Machine-learning estimates, not calculations

estimated r2SCAN+rVV10 predicts that the Ba<sub>2</sub>ZrS<sub>4</sub>(001)/CsCuO(100) interface has a work of interfacial separation of 0.57 J/m².

estimated r2SCAN+rVV10 predicts that the Zn(10-10)/NaYS<sub>2</sub>(10-11) interface (remark: this method failed a lab check: work of separation) has a work of interfacial separation of 0.58 J/m².

estimated r2SCAN+rVV10 gives I-4 Ni3P(100) on P4/mmm TiAlN2(001) [rock salt (100)] a work of interfacial separation of 2.9 J/m².

estimated r2SCAN+rVV10 gives the TaTe<sub>4</sub>(100)/Co<sub>2</sub>B(110) interface a work of interfacial separation of 1.87 J/m².

estimated r2SCAN+rVV10 predicts that the Ag<sub>2</sub>F(10-10)/LiH(100) interface (remark: this method failed a lab check: work of separation) has a work of interfacial separation of 1.41 J/m².

estimated r2SCAN+rVV10 gives the BaAg<sub>2</sub>(112)/Ag<sub>2</sub>BaGeS<sub>4</sub>(110) interface (remark: this method failed a lab check: work of separation) a work of interfacial separation of 1.56 J/m².

estimated r2SCAN+rVV10 gives P63/mmc Tc(10-10) on R-3m Ti8C5(01-15) a work of interfacial separation of 4.06 J/m².

estimated r2SCAN+rVV10 predicts that the VTc(110)/MoGe<sub>2</sub>(001) interface has a work of interfacial separation of 4.08 J/m².